Formula & Functional & Interface dipole Δ [eV] \\
\hline
P63mc CuI(10-10) on R-3m Bi2Se3(0001) & ML-r²SCAN+rVV10 & 0.22 \\
TiAl(001)/RuP$_2$(101) & ML-r²SCAN+rVV10 & -0.21 \\
InSe(0001) [P$\bar{6}$m2]/InS(100) & ML-r²SCAN+rVV10 & -0.18 \\
rhombohedral InSe(0001)/La$_4$O$_4$Se$_3$(100) & ML-r²SCAN+rVV10 & 0.33 \\
P-3m1 CaMg2As2(10-11) on Cmc21 Ge2ON2(110) & ML-r²SCAN+rVV10 & -1.37 \\
P-4m2 AlGaAs2(100) [zincblende (110)] on Imma Ca3GeO(121) & ML-r²SCAN+rVV10 & 2.27 \\
PtSn(10$\bar{1}$1)/cubic HfO$_2$(110) & ML-r²SCAN+rVV10 & 1.44 \\
P31c Si3N4(10-10) on F-43m BeSe(110) & ML-r²SCAN+rVV10 & -0.14 \\
LiTa$_3$O$_8$(010)/KSmS$_2$(0001), lattice match 2 & ML-r²SCAN+rVV10 & 2.12 \\
KLaTe$_2$(10$\bar{1}$1)/Sr$_4$P$_2$O(101) & ML-r²SCAN+rVV10 & 0.87 \\
Na$_2$O(111)/SrO$_2$(001) & ML-r²SCAN+rVV10 & -0.67 \\
LaRu$_2$(110)/Ca$_4$Al$_6$O$_{13}$(100) & ML-r²SCAN+rVV10 & 1.57 \\
Pm-3m SrMg(110) on R-3c Al2O3(01-12) & ML-r²SCAN+rVV10 & 0.06 \\
R-3m RbErS2(10-14) on P42/nmc HfO2(100) & ML-r²SCAN+rVV10 & -0.13 \\
Pd$_3$Sn(100)/MoSe$_2$(0001) & ML-r²SCAN+rVV10 & 0.36 \\
Ba$_2$Bi$_2$O$_5$(100)/ferroelectric orthorhombic HfO$_2$(100) & ML-r²SCAN+rVV10 & -1.89 \\
TlSe(211)/SrAgP(10$\bar{1}$4), lattice match 2 & ML-r²SCAN+rVV10 & 0.89 \\
F-43m AlP(110) on Fd-3m Ge(110), fit 2 & ML-r²SCAN+rVV10 & -0.18 \\
F-43m InP(111)A on Cmce LaOS(201) & ML-r²SCAN+rVV10 & 0.77 \\
Ta$_2$Ni(101)/ZnP$_2$(001) & ML-r²SCAN+rVV10 & 0.14 \\
P-3m1 MgI2(0001) on I4/mmm K2MgH4(001) & ML-r²SCAN+rVV10 & 0.04 \\
triclinic HfZrO$_4$(001) [baddeleyite (001)]/GaPO$_4$(0001) & ML-r²SCAN+rVV10 & -1.27 \\
PtTe(0001)/PbSe(100) & ML-r²SCAN+rVV10 & 0.26 \\
F-43m GaP(110) on Pnna GeAsSe(001) & ML-r²SCAN+rVV10 & 0.27 \\
VN(100)/SrGa$_4$O$_7$(110) & ML-r²SCAN+rVV10 & -0.04 \\
ScAl$_3$(111)/CsICl$_2$(01$\bar{1}$2) & ML-r²SCAN+rVV10 & -1.00 \\
NiSi(001)/Sc$_2$Se$_3$(001) & ML-r²SCAN+rVV10 & 0.13 \\
Ia-3 Dy2O3(110) on P63/mmc WSe2(0001) & ML-r²SCAN+rVV10 & -0.13 \\
cubic CdS(100)/CaSb$_2$O$_6$(10$\bar{1}$2) & ML-r²SCAN+rVV10 & -0.01 \\
NbRuSb(110)/ScN(100) & ML-r²SCAN+rVV10 & 0.96 \\
Cu(111)/Bi$_2$In$_4$S$_9$(100) & ML-r²SCAN+rVV10 & 0.02 \\
W$_5$Si$_3$(101)/NbRuSb(110) & ML-r²SCAN+rVV10 & 0.68 \\